{"formula": "Fe2ZrGe", "sg": "Cmcm", "xc": "ML-r²SCAN", "permittivity at 633 nm (ε1)": 1.4}
{"formula": "Cu4Sr3Si2", "sg": "C2/m, monoclinic", "xc": "ML-r²SCAN", "permittivity at 633 nm (ε1)": -4.9}
{"formula": "CaHfTi2Zn2Ga2", "sg": "R-3m", "xc": "ML-r²SCAN", "permittivity at 633 nm (ε1)": 3.1}
{"formula": "AuCuZr", "sg": "P-62m, hexagonal", "xc": "ML-r²SCAN", "permittivity at 633 nm (ε1)": 3.2}
{"formula": "Pt2Ag18In4Mg3Ba2", "sg": "P1, triclinic", "xc": "ML-r²SCAN", "permittivity at 633 nm (ε1)": -14.7}
{"formula": "Bi4AuRh3Ag2", "sg": "P-4m2, tetragonal", "xc": "ML-r²SCAN+rVV10", "permittivity at 633 nm (ε1)": -1.3}
{"formula": "TaSbS2", "sg": "R-3m, rhombohedral", "xc": "ML-r²SCAN", "permittivity at 633 nm (ε1)": -4.5}
{"formula": "Al3DyGe3", "sg": "R-3, rhombohedral", "xc": "ML-r²SCAN", "permittivity at 633 nm (ε1)": 15.8}
{"formula": "OsAlTi3", "sg": "Pm-3m, cubic", "xc": "ML-r²SCAN", "permittivity at 633 nm (ε1)": 8.6}
{"formula": "Ag2Ca6Sr", "sg": "C2/m, monoclinic", "xc": "ML-r²SCAN", "permittivity at 633 nm (ε1)": -9.3}
{"formula": "RuFe3Zr4", "sg": "P4/mmm, tetragonal", "xc": "ML-r²SCAN", "permittivity at 633 nm (ε1)": 5.2}
{"formula": "Sn8Al6Ge4O3", "sg": "I4_1/amd, tetragonal", "xc": "ML-r²SCAN", "permittivity at 633 nm (ε1)": 10.6}